ML-r²SCAN gives VNi15Sn4 (space group P4/mmm) a volume-normalized absorption cross section of a small nanosphere in water (400–700 nm) of 15.9 μm²/μm³.
ML-r²SCAN predicts that MgPd2PtB (space group P4mm, #99) has a volume-normalized absorption cross section of a small nanosphere in water (400–700 nm) of 17.8 μm²/μm³.
ML-r²SCAN gives LaSc2Pd4Al (space group Pc, #7) a volume-normalized absorption cross section of a small nanosphere in water (400–700 nm) of 21.0 μm²/μm³.
ML-r²SCAN+rVV10 gives NiCu5 (space group Cmcm, #63) a volume-normalized absorption cross section of a small nanosphere in water (400–700 nm) of 19.5 μm²/μm³.
ML-r²SCAN predicts that Ba3Mg5Sn4Au3 (space group P-3m1) has a volume-normalized absorption cross section of a small nanosphere in water (400–700 nm) of 13.9 μm²/μm³.
ML-r²SCAN predicts that MgPd2In2 (space group C2/c, #15) has a volume-normalized absorption cross section of a small nanosphere in water (400–700 nm) of 19.3 μm²/μm³.
ML-r²SCAN+rVV10 gives RhIn3Bi (space group P21/m, #11) a volume-normalized absorption cross section of a small nanosphere in water (400–700 nm) of 12.7 μm²/μm³.
ML-r²SCAN gives ScPd2Si2 (space group P42/mmc, #131) a volume-normalized absorption cross section of a small nanosphere in water (400–700 nm) of 20.5 μm²/μm³.
ML-r²SCAN+rVV10 predicts that Y4GeSiTe2 (space group P2/m, #10) has a volume-normalized absorption cross section of a small nanosphere in water (400–700 nm) of 13.5 μm²/μm³.
ML-r²SCAN gives Y4Ir7Si6 (space group Im-3m, #229) a volume-normalized absorption cross section of a small nanosphere in water (400–700 nm) of 7.44 μm²/μm³.
ML-r²SCAN gives Ti6ZnSb (space group Pm) a volume-normalized absorption cross section of a small nanosphere in water (400–700 nm) of 14.0 μm²/μm³.
ML-r²SCAN gives ZrSi14 (space group P42/mnm, #136) a volume-normalized absorption cross section of a small nanosphere in water (400–700 nm) of 8.28 μm²/μm³.
ML-r²SCAN predicts that YbNbV2Zn2P3 (space group Cmcm, #63) has a volume-normalized absorption cross section of a small nanosphere in water (400–700 nm) of 13.4 μm²/μm³.
ML-r²SCAN predicts that Co6IrPt5 (space group Cmmm, #65) has a volume-normalized absorption cross section of a small nanosphere in water (400–700 nm) of 11.1 μm²/μm³.
ML-r²SCAN+rVV10 gives La2CaPd4Bi3 (space group P-4m2) a volume-normalized absorption cross section of a small nanosphere in water (400–700 nm) of 16.0 μm²/μm³.
ML-r²SCAN predicts that Sc6LaRh5 (space group Immm, #71) has a volume-normalized absorption cross section of a small nanosphere in water (400–700 nm) of 20.6 μm²/μm³.